Approximate values from a learned model for possibly hypothetical materials

When BiAg$_{2}$SbS$_{2}$ [Pnma, orthorhombic] is calculated with ML-GW (G0W0@HSE06), the estimated energy band gap is 1.0 eV.